| Crystal | Symmetry | System | Functional | Remark | Result |
|---|---|---|---|---|---|
| Co | Fm-3m | dilute Pd solute | ML-DFT-r2SCAN | - | solution energy relative to the elemental solute 0.5 eV |
| C76H24 glass (at.%, mass density 2.478 g cm⁻³) | - | - | ML-r2SCAN+rVV10 | a learned potential made the glass | energy of formation from the elements 0.4 eV atom⁻¹ |
| cubic ordered Hg0.25Cd0.75Te | P-43m, No. 215 | hydrogen interstitial defect (H(i)) | ML-DFT-HSE06 | further charges may be stable | ε(+1/0) − E_v 1.1 eV |
| orthorhombic Ge2Ir2La3 | Immm, No. 71 | - | ML-DFT-r2SCAN | - | bulk elastic modulus 87 GPa |